Estimates from a network trained on simulations for materials that may not exist (not calculations).

| crystal | theory | remark | electron barrier [eV] |
|---|---|---|---|
| PdAs2/diamond(111) Schottky junction | ML-r2SCAN with HSE06 band edges | this method failed a lab check | 4.05 |